Surrogate-model predictions

We ran surrogate r2SCAN+rVV10 on Cmc21 WP2(021) on I4/mmm Y2BiO2(001) and found that its work of separation W_sep is 2.84 J/m². When tetragonal TiGa3 (001) grown on cubic VN (100) is calculated with surrogate r2SCAN+rVV10, the work of separation W_sep is 2.07 J/m². When cubic TbMg (110) grown on triclinic CaGe2O5 (10-1) is calculated with surrogate r2SCAN+rVV10 (remark: this method failed a lab check: work of separation), the work of separation W_sep is 3.48 J/m². We ran surrogate r2SCAN+rVV10 on orthorhombic NiB (010) grown on tetragonal In (110) and found that its work of separation W_sep is 1.94 J/m². We ran surrogate r2SCAN+rVV10 on Pm-3m TbHg(111) on Pm-3m Sc3InN(110) and found that its work of separation W_sep is 2.47 J/m². When Pnnm CaBr2(010) on P63mc CdS(10-10) is calculated with surrogate r2SCAN+rVV10, the work of separation W_sep is 0.63 J/m². We ran surrogate r2SCAN+rVV10 on monoclinic NbSb2 (001) grown on triclinic CaGe2O5 (10-1) (remark: this method failed a lab check: work of separation) and found that its work of separation W_sep is 2 J/m². When orthorhombic Cu3Al (100) grown on orthorhombic VB (111) is calculated with surrogate r2SCAN+rVV10, the work of separation W_sep is 3.5 J/m². We ran surrogate r2SCAN+rVV10 on hexagonal Nb2GaC (0001) grown on orthorhombic ZrPtGe (100) and found that its work of separation W_sep is 4.18 J/m². We ran surrogate r2SCAN+rVV10 on I4/mcm Hf2Ge(112) on P6322 BaAl2O4(0001) (remark: this method failed a lab check: work of separation) and found that its work of separation W_sep is 2.2 J/m². We ran surrogate r2SCAN+rVV10 on hexagonal Tb (10-10) grown on cubic Al (111) and found that its work of separation W_sep is 2.52 J/m². When Re (0001)/SrMoO4 (001) is calculated with surrogate r2SCAN+rVV10 (remark: this method failed a lab check: a work of adhesion's change between two substrates), the work of separation W_sep is 0.9 J/m². We ran surrogate r2SCAN+rVV10 on R-3 Ba2BiSbO6(01-12) on F-43m InAs(100) and found that its work of separation W_sep is 1.02 J/m². We ran surrogate r2SCAN+rVV10 on orthorhombic LaRh (001) grown on cubic HoAuSn (110) (remark: this method failed a lab check: work of separation) and found that its work of separation W_sep is 2.26 J/m². We ran surrogate r2SCAN+rVV10 on cubic HfC (100) grown on tetragonal OsAl2 (001) (remark: this method failed a lab check: work of separation) and found that its work of separation W_sep is 4.27 J/m². When tetragonal Cu2CdSiTe4 (103) grown on orthorhombic LaYO3 (110) is calculated with surrogate r2SCAN+rVV10, the work of separation W_sep is 0.9 J/m². We ran surrogate r2SCAN+rVV10 on cubic ScAl3 (100) grown on hexagonal Hf2S (0001) and found that its work of separation W_sep is 3.82 J/m². We ran surrogate r2SCAN+rVV10 on Fm-3m YB12(111) on Fm-3m Co2MnGa(111) and found that its work of separation W_sep is 5.18 J/m². We ran surrogate r2SCAN+rVV10 on cubic ZrN (100) grown on tetragonal Pr2O2Te (103) (remark: this method failed a lab check: work of separation) and found that its work of separation W_sep is 1.27 J/m². We ran surrogate r2SCAN+rVV10 on Rh (111)/Mo2C (101) (remark: this method has passed no lab check, and failed one on pairs that react) and found that its work of separation W_sep is 4.53 J/m². We ran surrogate r2SCAN+rVV10 on orthorhombic FeAl6 (111) grown on rhombohedral KYS2 (0001) (remark: this method failed a lab check: work of separation) and found that its work of separation W_sep is 0.24 J/m². When I4/mmm VNi3(001) on I-42d MgGeP2(001) is calculated with surrogate r2SCAN+rVV10 (remark: this method failed a lab check: work of separation), the work of separation W_sep is 3.48 J/m². When cubic Fe (110) grown on cubic YIr2 (110) is calculated with surrogate r2SCAN+rVV10, the work of separation W_sep is 3.96 J/m². When hexagonal V2AlC (10-10) grown on tetragonal WSi2 (001) is calculated with surrogate r2SCAN+rVV10, the work of separation W_sep is 2.53 J/m².